Surrogate-model predictions

wurtzite GaN (space group P63mc), 1NN complex of the Ni interstitial with Zr at a site normally held by Ga | surrogate HSE06 | energy lowering upon pairing, Zr_Ga(+1) + Ni_i(0) → Zr_Ga–Ni_i(+1): 0.18 eV
cubic BN, Cu in interstitial configuration, q = 0 | estimated r2SCAN | diffusion barrier: 0.87 eV
Si, substitutional platinum impurity paired with an interstitial vanadium atom | estimated HSE | pairing energy ((Pt_Si–vanadium_i)^0 formed from Pt_Si^- + vanadium_i^+, > 0 is attractive): 1.47 eV
wurtzite ZnO, nearest-neighbor pair of sodium on the zinc site and a C_O substitution | surrogate HSE06 (remark: shallow levels aren't counted) | thermodynamic 0/-1 level above the valence band: 1.89 eV
α-Al2O3, C_O-V_Al pair | ML-estimated HSE06 (remark: shallow levels aren't counted) | -1/-3 level, VBM-referenced: 4.65 eV
3C-SiC, Ge atom occupying a C site beside Al in place of one Si atom | ML-estimated HSE06 (remark: shallow levels aren't counted) | ε(+1/0) referenced to the valence band edge: 0.36 eV
cubic Y2O3, nearest-neighbor pair of Nb in place of one Y atom and Nb substituting for Y | estimated HSE06 (remark: shallow levels aren't counted) | (+1/0) level measured from the valence band maximum: 4.18 eV
C (space group Fd-3m), Cr on interstitial sites with charge +1, diamond-cubic | ML-predicted r2SCAN | migration barrier: 2.16 eV
baddeleyite-type HfO2, single Li interstitial as a nearest neighbour of Be at an interstitial site | ML-predicted HSE06 | energy gain upon Be_i(0) + Li_i(+1) → Be_i–Li_i(+1): 0.25 eV
TaC, K substituting C and migrating via a C vacancy, rock-salt | ML-predicted r2SCAN | diffusion barrier: 3.91 eV
beta-Si3N4, O interstitial beside Sc on the Si site | ML-estimated HSE06 | neutral complex dissociation energy: 1.13 eV
bixbyite In2O3, N_O-Cl_i pair | ML-predicted HSE06 | binding energy (positive if they attract) (Fermi level at mid-gap): 0.04 eV
quartz-type GeO2, one Ti atom in place of a host Ge atom paired with Nb at a site normally held by Ge at nearest-neighbour distance | estimated HSE06 (remark: shallow levels aren't counted) | energy of the +1/0 transition above the valence band top: 4.54 eV
CuAu-I ordered InGaAs2, interstitial Cu next to interstitial In, an ordered alloy | ML-predicted HSE06 | binding energy with the Fermi level at the conduction band's bottom: 0.05 eV
zinc-blende GaAs (space group F-43m), nearest-neighbour configuration of substitutional Nb on the Ga site and the Ni_i defect | estimated HSE06 | binding energy with pair and constituents neutral: 0.29 eV
GaP (space group F-43m), interstitial Br atom in charge state +3, zinc-blende | estimated r2SCAN | migration energy: 1.84 eV
HfZrO4 (space group Pc), first-neighbour pair formed by Sr on the Zr sublattice and Fe occupying one Zr site, an ordered alloy | estimated HSE06 (remark: shallow levels aren't counted) | -2/-3 level relative to the VBM: 1.66 eV
zinc-blende InP, C_i interstitial beside F substituting for P | ML-estimated HSE06 (remark: shallow levels aren't counted) | ε(+2/+1) above the valence band maximum: 0.4 eV
molybdenite (MoS2) (space group P63/mmc), Mg substituting for Mo paired with interstitial Li | surrogate HSE06 (remark: shallow levels aren't counted) | position of the -1/-2 level above the VBM: 0.64 eV
anatase TiO2, Cu interstitial beside Mg replacing a Ti atom | ML-estimated HSE06 (remark: shallow levels aren't counted) | position of the +2/0 level above the VBM: 0.94 eV
ZnTe (space group F-43m), Si_int in the 0 charge state, zinc-blende | ML-estimated r2SCAN | diffusion barrier: 0.55 eV
CdTe (space group F-43m), Sn on the Cd site paired with a Cd vacancy, q = 0, zinc-blende | ML-estimated r2SCAN | activation energy for migration: 1.38 eV
2H-WS2 (space group P63/mmc), Nb at a site normally held by W and Hf on the W sublattice on neighbouring sites | ML-HSE06 | binding energy (positive if they attract) (Hf_W(-2) + Nb_W(-1) → Hf_W–Nb_W(-3)): -1.11 eV
wurtzite AlN (space group P63mc), As occupying one Al site adjacent to one Mg atom in place of a host Al atom | estimated HSE06 (remark: shallow levels aren't counted) | +1/-1 level, VBM-referenced: 3.64 eV